compound & space group & method & result \\
\hline
Ca$_{3}$NbO$_{6}$ & No. 14 & ML-HSE & predicted energy gap 0.0 eV \\
Fm-3m BaO(100) on F-43m BN(110) & - & ML-r2SCAN+rVV10 with HSE06 band edges & band offset VBM(BaO) − VBM(BN) 2.0 eV \\